Surrogate-model predictions

compound  case  theory  remark  transition level above valence band (+1/0) [eV]
2H-AlN  nearest-neighbour configuration of Mn at a site normally held by Al and Mg occupying one Al site  estimated HSE06  shallow levels aren't counted  1.14